formula & space group & functional & photon energy at which the direct absorption coefficient reaches 10 μm⁻¹ [eV] \\
\hline
C14H12INCu4 & C2 & ML-r2SCAN+rVV10 shifted to the HSE06 gap & 3.30 \\